Machine-learning estimates, not calculations

* wurtzite GaN, nearest-neighbour pair of the Ge_Ga substitutional defect and substitutional Hf on the Ga site: ML-HSE06 binding energy for E_F pinned at mid-gap -0.44 eV
* silicon, Cr at an interstitial site with the Si monovacancy as its nearest neighbour: ML-HSE06 equilibrium binding energy at the valence band's top 1.76 eV
* 3C-SiC (F-43m), V_Si defect next to Ge at a site normally held by Si: ML-HSE06 binding energy of the pair in charge state 0 -0.03 eV
* tetragonal SrTiO3 (I4/mcm), In on Sr's site next to Mo on Ti's site: surrogate HSE06 binding energy of the neutral pair 0.01 eV
* theta-Al2O3, C_O-H_i complex: estimated HSE06 neutral complex dissociation energy 3.94 eV
* wurtzite AlN (P63mc), Mg on Al's site next to interstitial N: ML-HSE06 binding energy with pair and constituents neutral 2.57 eV
* rutile GeO2 (P42/mnm), Si at a site normally held by Ge adjacent to the La_Ge substitutional defect: ML-estimated HSE06 complex binding energy for total charge 0 0.42 eV
* quartz (SiO2) (P3221), extra K atom between lattice sites and the Si monovacancy on neighbouring sites: estimated HSE06 binding energy of the -2 complex 5.12 eV
* monoclinic HfO2 (P21/c), 1NN complex of the Sr_Hf substitutional defect with the Cr interstitial: ML-HSE06 binding energy at E_F = the host's own trapped hole's level -0.55 eV
* beta-Ga2O3 (C2/m), extra, interstitial O atom beside a Cd_Ga substitution: ML-predicted HSE06 complex binding energy with E_F at the conduction band's bottom -0.47 eV
* monoclinic ZrO2, Sn_Zr-Sn_Zr pair: ML-estimated HSE06 binding energy (positive if they attract) (Fermi level at the conduction band's bottom) -0.48 eV
* crystalline InGaZnO4, with Ga and Zn ordered in rows, single Hf atom replacing Ga next to a vacancy on the In sublattice: ML-predicted HSE06 neutral complex dissociation energy 2.05 eV